# Approximate values from a learned model (not calculations)

NiAl(110)/NaTaO₃(001) (orthorhombic perovskite structure) interface by ML-r²SCAN+rVV10 (remark: this method failed a lab check) → contact angle 119 degrees
Ag(111)/LaOBr(001) (matlockite structure) interface by ML-r²SCAN+rVV10 (remark: this method failed a lab check) → contact angle 135 degrees
Nb(110)/Sc₂Si₂O₇(111) (thortveitite structure) interface by ML-r²SCAN+rVV10 (remark: this method failed a lab check) → contact angle 109 degrees
CoAl(110)/SrMoO₃(110) (cubic perovskite structure) interface by ML-r²SCAN+rVV10 (remark: this method failed a lab check) → contact angle 105 degrees
Bi(0001)/BaO-terminated BaSnO₃(001) (cubic perovskite structure) interface by ML-r²SCAN+rVV10 (remark: this method failed a lab check) → contact angle 68 degrees
CuAu(101)/Li₂O(110) (antifluorite structure) interface by ML-r²SCAN+rVV10 (remark: this method failed a lab check) → contact angle 105 degrees
Pd(001)/TiN(110) (rock salt structure) interface by ML-r²SCAN+rVV10 (remark: this method failed a lab check) → contact angle 47 degrees
Pd(111) on OsB2(210) (ruthenium diboride structure) by ML-r²SCAN+rVV10 (remark: this method failed a lab check) → contact angle 14 degrees